Crystal  Space group  Method  Result
cubic ZnCoCa₆  No. 200  ML-r²SCAN  interband ε2 (1.25 eV) 24
orthorhombic BaTe₂O₆  No. 63  ML-r²SCAN  bulk over shear modulus 2.2